ML estimates for known or invented materials (not simulated directly)

Crystal  Space group  System  Method  Remark  Result
CsAsSe3  C2/m  -  ML-r2SCAN+rVV10, quasi-harmonic to first order  -  mean linear thermal expansion coefficient at room temperature from r2SCAN 31.3 ×10⁻⁶ K⁻¹
ZrC(100) [Fm3̄m] with a CaTe(100) [Fm3̄m] overlayer  -  -  ML-r2SCAN+rVV10  this method failed a lab check  work of interfacial separation 0.63 J m-2
K₂₄CdH₁₀C₁₉N₁₀O₁₁  P3̄  -  ML-r2SCAN+rVV10  -  electron effective mass m* 1.29 m_e
Zr6As3S2O  Cmmm  (111) surface  ML-PBEsol  -  specific surface energy 1.09 J m-2
amorphous 49.7GeO₂–34.7MgO–15.6Al₂O₃ (mol%)  -  -  ML-HSE06  a learned potential made the glass  predicted electronic gap counting tail states 4.67 eV
Hf2Rh5PtB  Cm  -  ML-r2SCAN  -  modulus of rigidity 93 GPa
Sr₃Bi on amorphous Al₂O₃  -  -  ML-r2SCAN  a learned potential made the glass  unrelaxed W_sep 2.31 J m-2
Ba₂Ca₂Al₂Ga₄O₁₃  P1  La incorporated on the Ca sublattice (La_{Ca})  ML-DD-RSH-CAM  further charges may be stable  (0/+1) defect level above the top of the valence band 6.82 eV